Properties predicted by machine learning for real and hypothetical materials (not simulated directly)

At the ML-r2SCAN with hybrid band edges level, an amorphous Sc0.6Si0.4O1.7/Si gate stack (remark: a learned potential made the glass; this method failed a lab check) shows a CBO (barrier for electrons) of 2.0 eV.
At the ML-r2SCAN+rVV10 level, Hf2N2S(0001) with a PbF4(001) overlayer (remark: this method failed a lab check) shows a separation work of 1.5 J m-2.
At the ML model of a dielectric-dependent hybrid with spin–orbit coupling level, the La0.5Bi0.5Al0.25Sc0.75O3–LaGaO3 heterointerface, coherently strained to (001)-oriented SrTiO3 (remark: this method failed a lab check) shows a valence band discontinuity ΔE_v (positive if higher in La0.5Bi0.5Al0.25Sc0.75O3) of 1.0 eV.
According to ML-r2SCAN and r2SCAN+rVV10, BaCaAg2Sb2 [P-3m1] has an electronic part of the relative permittivity (ε_el) of 14.